However they are worded, all statements below give machine-learned estimates of the named method's results, not calculations or measurements. Some random noise has been added.

For the Nb interstitial trapped by the vacancy-dopant cluster B2V in Ge, the interstitial binding energy (relative to the existing neutral cluster and a distant neutral interstitial, positive if bound) at the ML-predicted HSE06 hybrid DFT level of theory is 4.58 eV.
ML-predicted HSE06 hybrid DFT interstitial trapping energy for diamond cubic Si (Fd-3m) containing an extra Al atom between lattice sites attached to a vacant site bordered by three S in substitutional positions (remark: all defects neutral): 2.9 eV.
ML-predicted HSE06 hybrid DFT binding energy (neutral pair from neutral constituents, positive = bound) for the Al-S pair (Al_Si–S_i) in zinc-blende SiGe (No. 216, an ordered alloy): 0.4 eV.
Here the binding energy (positive if they attract) (between neutral defects) for Sn on Ge's site next to interstitial F in diamond-cubic Ge (Fd-3m) is given by ML-predicted HSE06 hybrid DFT as 0.5 eV.
For the E_bind (neutral defects, energy released on pairing) of an yttrium substitutional on germanium paired with the zirconium interstitial (Y_{Ge}–Zr_{i}) in zinc blende SiGe (F-43m, an ordered alloy), ML-predicted HSE06 hybrid DFT yields about 2.4 eV.
The ML-predicted HSE06 hybrid DFT functional places the binding energy (positive if they attract) (between neutral defects) for interstitial B next to interstitial Pd in zinc-blende SiGe (F-43m, an ordered alloy) at about 1.8 eV.
We report the ML-predicted HSE06 hybrid DFT association energy (isolated defects minus complex) for neutral defects for a defect pair of Ru incorporated on the Ge sublattice and Co in an interstitial position in zinc-blende SiGe (ordered alloy phase) as 1.7 eV.
The predicted binding energy (positive if they attract) (between neutral defects) for the (Ru_Si + C_i) complex in silicon-I, using ML-predicted HSE06 hybrid DFT, is about 1.6 eV.
For the trapping energy (energy released when the neutral cluster binds one more neutral interstitial) for diamond-cubic Ge containing F at an interstitial site attached to the SbV complex, the ML-predicted HSE06 hybrid DFT value is 1.6 eV.
Density functional theory with ML-predicted HSE06 hybrid DFT puts the stepwise interstitial binding energy for an extra Ni atom between lattice sites bound to the vacancy-dopant cluster MgV in diamond-cubic Ge (remark: all defects neutral) at 1.9 eV.
In the ML-predicted HSE06 hybrid DFT description of the complex formed by Fe on the Ge site and Pt on the Ge site in zinc-blende SiGe (an ordered alloy), the association energy (neutral pair from neutral constituents, energy cost of separating the pair) is 0.5 eV.
The ML-predicted HSE06 hybrid DFT value of the trap binding energy (last interstitial only, all species neutral, positive if trapped) for an extra Ni atom between lattice sites held at a single P2V defect in germanium is 3.2 eV.
Evaluating the binding energy E_b for neutral pair from neutral constituents (energy cost of separating the pair) for a defect pair of a magnesium dopant on a germanium site and a sulfur dopant on a silicon site (MgGe–SSi) in zinc blende Si0.5Ge0.5 (ordered alloy structure) with ML-predicted HSE06 hybrid DFT gives 3.14 eV.
Method: ML-predicted HSE06 hybrid DFT; property: binding energy of the complex (neutral pair from neutral constituents, energy cost of separating the pair); structure: Cd on Si's site next to W on Si's site in diamond cubic Si (Fd-3m); value: about 0.3 eV.
For an Au-on-Ge substitution paired with a Si vacancy in zinc-blende SiGe (an ordered alloy), the Eb (isolated defects minus complex) for neutral pair from neutral constituents expected from ML-predicted HSE06 hybrid DFT is 1.30 eV.
The ML-predicted HSE06 hybrid DFT functional places the binding energy (positive if they attract) (between neutral defects) for the Bi–vacancy complex (Bi(Si)–V(Si)) in zinc-blende SiGe (an ordered alloy) at about 1.8 eV.
The neutral-interstitial binding energy obtained with ML-predicted HSE06 hybrid DFT for interstitial Cl bound to a monovacancy with one Te substituted in its first shell in silicon (Si) is 3.7 eV.
Note on a substitutional H atom paired with a substitutional Te atom in Si-I: binding energy (positive = bound) for neutral defects with ML-predicted HSE06 hybrid DFT is about 2.93 eV.
